| Compound | Symmetry | Theory | Plasma frequency ω_p [eV] |
|---|---|---|---|
| intermetallic PdIn4 | I4/mmm | ML-r2SCAN | 7.25 |
| Ba2Ir2Al | I-43m | ML-r2SCAN | 2.74 |
| magnesium rhodium phosphide (MgRh6P4) | P-6m2 | ML-r2SCAN | 2.82 |
| ordered Ti1.5Zr0.5Ga | P-3m1 | ML-r2SCAN | 2.38 |
| Ta3NbAl8 | P3m1 | ML-r2SCAN | 2.85 |
| silver scandium fluoride (Ag4ScF5) | Immm | ML-r2SCAN | 3.00 |
| intermetallic Pt4Sr3 | I4/mmm | ML-r2SCAN | 2.72 |
| intermetallic Ca2Cu4ZnRh3 | Amm2 | ML-r2SCAN | 3.27 |
| TlCuS2 | I-42d | ML-r2SCAN+rVV10 | 0.29 |
| lanthanum copper gallium germanide (LaCu2GaGe) | P4/nmm | ML-r2SCAN | 5.01 |
| intermetallic ScYFePd | F-43m | ML-r2SCAN | 3.87 |
| intermetallic HfNbZnIn | C2/m | ML-r2SCAN | 3.85 |
| tantalum gallium rhodium selenide (Ta4Ga3Rh2Se6) | P-3 | ML-r2SCAN | 2.15 |
| YPt4Ga8 | I4/mmm | ML-r2SCAN | 4.67 |
| RhSbTe | P2_1/c | ML-r2SCAN | 1.20 |
| strontium platinum gallium silicide (Sr2Pt4GaSi) | Amm2 | ML-r2SCAN | 3.88 |